In place of calculations or measurements, all entries below give a machine-learned model's estimate of what the named method would yield. Some random noise has been added.

Here the pairing energy (isolated neutral defects minus neutral pair, positive if bound) for Cd on the Si sublattice next to Sc on a host lattice site in silicon is given by estimated HSE06 as 1.41 eV.
[estimated HSE06] The total binding energy (neutral cluster relative to all its separate neutral parts, positive if bound) for a vacant site bordered by one Mg and one P in substitutional positions in silicon is 4.5 eV.
As for the complex formed when the Ru interstitial joins the vacancy-dopant cluster GaV in silicon, the capture energy (drop in energy on adding one neutral interstitial to the neutral cluster) with estimated HSE06 comes out at 3.72 eV.
For interstitial Ta attached to the dopant-decorated vacancy Bi4V in silicon, the trapping energy (energy released when the neutral cluster binds one more neutral interstitial) expected from estimated HSE06 is 0.62 eV.
Here the neutral binding energy (referenced to the two isolated neutral defects, positive if pairing is favoured) for the nearest-neighbour pair of substitutional Ag on the Si site and a single Pt atom replacing Si in SiGe is given by estimated HSE06 as 0.7 eV.
Estimated HSE06 binding energy (drop in energy from two distant neutral defects to one neutral pair) for the Bi-on-Ge substitution next to the B interstitial in SiGe: 0.42 eV.
We report the estimated HSE06 complex binding energy (sum of the two neutral formation energies minus that of the neutral pair) for the nearest-neighbour pair of the Pt-on-Si substitution and W on the Ge sublattice in SiGe, ordered as zinc blende (the real alloy is random) as 1.0 eV.
We report the estimated HSE06 trapping energy (energy released when the neutral cluster binds one more neutral interstitial) for the dopant-decorated vacancy Sn3V in silicon after capturing interstitial Zr as about 1.88 eV.
The estimated HSE06 value of the interstitial binding energy (relative to the existing neutral cluster and a distant neutral interstitial, positive if bound) for a vacancy decorated with one S on adjacent substitutional sites in germanium with the Cu interstitial attached is 3.0 eV.
Our estimated HSE06 estimate of the complex binding energy (sum of the two neutral formation energies minus that of the neutral pair) for a defect pair in SiGe, ordered as zinc blende (the real alloy is random) with substitutional Se on the Ge site next to the Cr interstitial is 0.8 eV.
Density functional theory with estimated HSE06 puts the total cluster binding energy for a dopant-vacancy complex of composition AlInV in germanium (remark: all defects neutral) at 1.8 eV.
We report the estimated HSE06 total complex binding energy (summed formation energies of the neutral constituents minus that of the neutral cluster) for the vacancy-centred SSe2V cluster in Ge as 6.6 eV.
Note on the dopant-decorated vacancy S2TeV in germanium: total complex binding energy (summed formation energies of the neutral constituents minus that of the neutral cluster) with estimated HSE06 is 7.0 eV.
